# Properties predicted by machine learning for real and hypothetical materials (not calculations)

We ran ML-r2SCAN+rVV10 on Zn6Zr8Ge4P3 (P1, #1) and found that its bulk modulus is 128 GPa.

We ran ML-r2SCAN+rVV10 on La2GeTe4 (C2/m, #12) and found that its mean lattice thermal conductivity with one isotope of each element at 300 K by the Boltzmann equation in r2SCAN is 0.66 W/(m K).

When a neutral Sc vacancy in Cu2TcSc8 (C2/m, #12) (Sc-rich) is calculated with ML-r2SCAN, the formation energy is 1.68 eV.

When P4_2/nmc ZrO2 (001) covered by Pm-3m SrTl (110) is calculated with ML-r2SCAN+rVV10 with HSE06 band edges (remark: this method failed a lab check), the electron barrier is 0.86 eV.

We ran ML-r2SCAN on Sb solute in Rh at 550 K and found that its free energy of segregation to grain boundaries is -0.68 eV.

When the (013) facet of Mg2Sn (dimagnesium stannide) (Pnma, #62) is calculated with ML-r2SCAN, the work function is 3.94 eV.

When the (001) facet of AlSr2AgO4 (Pnma, #62) is calculated with ML-r2SCAN, the ionization potential is 4.18 eV.

We ran ML-r2SCAN on Co2Cr8Si (C2/m, #12) and found that its estimated band gap is 0.00 eV.

We ran ML-r2SCAN, without spin-orbit coupling, over all directions on Li4CaZnSi2S8 (P-42m) and found that its electron effective mass is 0.54 m_e.

We ran ML-r2SCAN+rVV10 with HSE06 band edges on P63mc GaN(11-20) on Pa-3 PtAs2(100) and found that its valence offset (film less substrate) is -1.63 eV.

When amorphous S17Se83 is calculated with ML-r2SCAN+D3 (remark: a learned potential made the glass), the formation energy is 0.08 eV/atom.

When the (011) facet of InZnKAs2 (Pnma, #62) is calculated with ML-r2SCAN+rVV10, the surface energy is 0.58 J/m2.

When Sn0.125Ge0.875/Ge0.1875Si0.8125 (substrate: GaAs(110)) is calculated with ML-HSE06 + SOC (remark: this method failed a lab check), the electron barrier from the first layer into the second is -0.14 eV.

When TiCo12In2Ga13 (F-43m) is calculated with ML-r2SCAN+rVV10, the bulk modulus is 152 GPa.

When Hf-site Nb in HfTiO4 (hafnium titanate) (I4_1/a, #88) is calculated with ML-DD-RSH-CAM (remark: further charges may be stable), the transition level above valence band (+1/0) is 3.78 eV.

We ran ML-PBEsol on In15Cr3Al3Ti7Sc2 (Amm2, #38) and found that its shear modulus is 55 GPa.

When Zn at infinite dilution in Fe (elemental iron) (Im-3m, #229) is calculated with ML-r2SCAN, the heat of solution from its element is 0.32 eV.

When I4mm BaSrTi2O6 (100) [perovskite (110)] covered by Pm-3m YPd3 (100) is calculated with ML-r2SCAN+rVV10 with HSE06 band edges (remark: this method failed a lab check), the electron barrier is 0.11 eV.

We ran ML-r2SCAN+rVV10 on the (110) facet of Ag2BaO2 (I4_1/amd, #141) and found that its ionization potential is 4.34 eV.

When a ScPd3/Ga2AsSb (001) Schottky contact is calculated with ML-r2SCAN with HSE06 band edges (remark: this method failed a lab check), the electron barrier is 0.07 eV.

We ran ML-BEEF-vdW, on RPBE's structures on the (1-10) facet of Pd2CoNb4O11 (P1, #1) and found that its adsorption energy of CO by BEEF-vdW is -1.24 eV.

When La3Ga3Al8 (Immm) is calculated with ML-r2SCAN, the bulk modulus is 71 GPa.

When Ca3MgSe4 (I41md) is calculated with ML-rev-vdW-DF2, the formation energy is -1.88 eV/atom.

We ran ML-r2SCAN on GaAgLi2 (F-43m, #216) and found that its plasma frequency is 7.87 eV.